Estimates, from a fitted model

For each compound: ML-estimated compression modulus [GPa]; ML-estimated total thermal conductivity [W m⁻¹ K⁻¹]; ML-estimated Debye temperature [kelvin]
CrF: 64 6.0 340
Ge3Pt: 120 12 290
intermetallic YIn2: 63 16 230
EuCoPt3 [I4mm]: 150 16 220
rhombohedral HO3Br [R-3c, rhombohedral]: 17 1.5 250
cesium silicide CsSi3: 26 2.9 240
SiTbFeO5: 150 4.4 530
HgS0.52Se0.48: 54 0.9 150